Machine-learning estimates, not calculations

When Fe on Mo's site next to Na on Mo's site in 2H-MoS2 [P63/mmc] is calculated with surrogate HSE06 (remark: shallow levels aren't counted), the E(−/0) - E_VBM is 0.1 eV.
We ran ML-predicted HSE06 on the manganese-carbon pair (Mn(Al)–C(N)) in w-AlN (remark: shallow levels aren't counted) and found that its E(2−/−) - E_VBM is 3.82 eV.
We ran ML-estimated HSE06 on the selenium-arsenic pair (Se(Ge)–As(Si)) in zinc-blende SiGe (long-range-ordered alloy) (remark: shallow levels aren't counted) and found that its E(0/+) - E_VBM is 0.98 eV.
We ran ML-predicted HSE06 on the nickel-silver pair (Ni(i)–Ag(Zr)) in monoclinic ZrO2 (remark: shallow levels aren't counted) and found that its E(+/2+) - E_VBM is 0.79 eV.
We ran ML-predicted HSE06 on the sodium-nitrogen pair (Na(B)–N(B)) in h-BN (remark: shallow levels aren't counted) and found that its E(−/0) - E_VBM is 2.48 eV.
When Se on N's site next to Ta on Si's site in Si2N2O [Cmc21] is calculated with ML-predicted HSE06 (remark: shallow levels aren't counted), the E(+/2+) - E_VBM is 3.07 eV.
When N on O's site next to O on Zr's site in ZrSiO4 [I41/amd] is calculated with surrogate HSE06 (remark: shallow levels aren't counted), the E(3+/5+) - E_VBM is 0.66 eV.
We ran ML-HSE06 on the strontium-hafnium pair (Sr(Al)–Hf(Al)) in α-Al2O3 (remark: shallow levels aren't counted) and found that its E(+/2+) - E_VBM is 0.49 eV.
When the indium-cadmium pair (In(Zr)–Cd(Zr)) in ZrHfO4 [Pc, monoclinic] (long-range-ordered alloy) is calculated with ML-estimated HSE06 (remark: shallow levels aren't counted), the E(3−/2−) - E_VBM is 1.39 eV.
We ran ML-predicted HSE06 on the sodium-arsenic pair (Na(La)–As(La)) in A-La2O3 (remark: shallow levels aren't counted) and found that its E(2−/0) - E_VBM is 2.82 eV.
We ran ML-HSE06 on a complex of substitutional vanadium on the silicon site and substitutional silver on the carbon site in 4H-SiC (remark: shallow levels aren't counted) and found that its E(3−/2−) - E_VBM is 3.02 eV.
We ran ML-HSE06 on the zirconium-hafnium pair (Zr(Si)–Hf(Si)) in β-Si3N4 (remark: shallow levels aren't counted) and found that its E(−/0) - E_VBM is 4.07 eV.
When the vacancy-arsenic pair (V(Zn)–As(Zn)) in sphalerite ZnTe is calculated with ML-predicted HSE06 (remark: shallow levels aren't counted), the E(2−/−) - E_VBM is 1.64 eV.
We ran ML-HSE06 on the scandium-phosphorus pair (Sc(Ga)–P(Ga)) in wurtzite GaN [P6_3mc, hexagonal] (remark: shallow levels aren't counted) and found that its E(0/2+) - E_VBM is 2.9 eV.
We ran ML-predicted HSE06 on the phosphorus-aluminum pair (P(O)–Al(Hf)) in monoclinic HfO2 (remark: shallow levels aren't counted) and found that its E(2−/2+) - E_VBM is 3.01 eV.
We ran ML-estimated HSE06 on the zinc-tin pair (Zn(Ge)–Sn(Ge)) in diamond-cubic Ge [Fd-3m, cubic] (remark: shallow levels aren't counted) and found that its E(2−/−) - E_VBM is 0.18 eV.